Estimated by a model fitted to DFT

- c-In₂O₃, S-Zn pair (S_O–Zn_In): ML-predicted hybrid DFT (HSE06) pair binding energy (neutral defects, > 0 is attractive) 1.49 eV